Task: estimate the ML-r2SCAN result for the interchange of one Ra atom and one Mg atom in Ra3MgTi4O12 in I4mm (charge: 0).
Answer: ΔE for site exchange of a nearby atom pair 2.3 eV